# Approximate values from a learned model (not simulated directly)

[ML-r²SCAN with HSE06 band edges] Y5Ge3/Si(110) stack, with Ga segregation (remark: this method failed a lab check): Schottky barrier to the conduction band = 0.3 eV
[ML-r²SCAN with HSE06 band edges] LaPd5/InAs(110) stack (remark: this method failed a lab check): Schottky barrier to the conduction band = -0.4 eV
[ML-r²SCAN with HSE06 band edges] V2Ga5/InGaAs2(110) stack (remark: this method failed a lab check): Schottky barrier to the conduction band = 0.0 eV
[ML-r²SCAN with HSE06 band edges] LaIr2/BP(001) stack (remark: this method failed a lab check): Schottky barrier to the conduction band = 1.2 eV
[ML-r²SCAN with HSE06 band edges] Zr3Cu4Si2/GaP(001) stack (remark: this method failed a lab check): Schottky barrier to the conduction band = 1.0 eV
[ML-r²SCAN with HSE06 band edges] ZrGa2/BP(001) stack (remark: this method failed a lab check): Schottky barrier to the conduction band = 0.9 eV
[ML-r²SCAN with HSE06 band edges] Pd3Pb on Cd2SeTe(110) (remark: this method failed a lab check): Schottky barrier to the conduction band = 0.0 eV
[ML-r²SCAN with HSE06 band edges] VSb2/4H-SiC(000-1) stack (remark: this method failed a lab check): Schottky barrier to the conduction band = 1.5 eV